# Surrogate-model predictions for possibly hypothetical materials

Sb incorporated on the Se sublattice (Sb$_\text{Se}$) in CuScSnTeSe$_2$ (Cmcm) (optimal growth conditions for forming the defect) was studied in ML-r2SCAN+rVV10 with HSE06 band edges (remark: further charges may be stable), where its formation energy with Fermi level in mid gap equals 0.87 eV.
Cu incorporated on the Mg sublattice (Cu$_\text{Mg}$) in ordered Mg$_{0.4}$Cd$_{0.6}$Se (I$\bar{4}$m2) was studied in an ML model of the study of a defect (r2SCAN+rVV10, against HSE06's band edges, with one trapped carrier's self-interaction removed) (remark: further charges may be stable), where its defect's formation energy in mid-gap, under the growth that favours it equals 0.49 eV.
O on the As site (O$_\text{As}$) in As$_2$Se$_2$O (C2/m) (optimal growth conditions for forming the defect) was studied in ML-r2SCAN+rVV10 with HSE06 band edges (remark: further charges may be stable), where its formation energy with Fermi level in mid gap equals 1.19 eV.
Within ML-r2SCAN with HSE06 band edges, Ti vacancy in BaTi2O4 (Pmma) (in the growth that favours it most) (remark: further charges may be stable) is found to have a formation energy with Fermi level in mid gap of 0.72 eV.
Se vacancy in CuInSiSe4 (I-4) (in the growth that favours it most) was studied in ML-r2SCAN with HSE06 band edges (remark: further charges may be stable), where its formation energy with Fermi level in mid gap equals 1.59 eV.
Within an ML model of the study of a defect (r2SCAN+rVV10, against HSE06's band edges), a H interstitial defect (H$_\text{i}$) in Cs$_2$Rb$_2$PdPt$_2$Cl$_2$ (Cmcm) (remark: further charges may be stable) is found to have a defect's formation energy in mid-gap, under the growth that favours it of 1.10 eV.
O incorporated on the S sublattice (O$_\text{S}$) in IrSbS (Pbca) (optimal growth conditions for forming the defect) was studied in ML-r2SCAN with HSE06 band edges (remark: further charges may be stable), where its formation energy with Fermi level in mid gap equals 1.30 eV.
O vacancy in Ba2P2SbO9 (P-1) (in the growth that favours it most) was studied in ML-r2SCAN with HSE06 band edges (remark: further charges may be stable), where its formation energy with Fermi level in mid gap equals 1.71 eV.
Within ML-r2SCAN with HSE06 band edges, La incorporated on the Ca sublattice (La$_\text{Ca}$) in calcium tantalum oxide (Ca$_4$Ta$_2$O$_9$) (P2$_1$/c) (optimal growth conditions for forming the defect) (remark: further charges may be stable) is found to have a formation energy with Fermi level in mid gap of -1.54 eV.
Br incorporated on the S sublattice (Br$_\text{S}$) in silver chromium thiophosphate (AgCrP$_2$S$_6$) (Fdd2) (optimal growth conditions for forming the defect) was studied in ML-r2SCAN with HSE06 band edges (remark: further charges may be stable), where its formation energy with Fermi level in mid gap equals 1.43 eV.
Within ML-r2SCAN with HSE06 band edges, a S self-interstitial (S$_\text{i}$) in In$_2$SiS (I$\bar{4}$2d) (optimal growth conditions for forming the defect) (remark: further charges may be stable) is found to have a formation energy with Fermi level in mid gap of 1.83 eV.
Si on the Zr site (Si$_\text{Zr}$) in Zr$_3$SiO$_8$ (I$\bar{4}$2m) (optimal growth conditions for forming the defect) was studied in ML-r2SCAN with HSE06 band edges (remark: further charges may be stable), where its formation energy with Fermi level in mid gap equals 1.51 eV.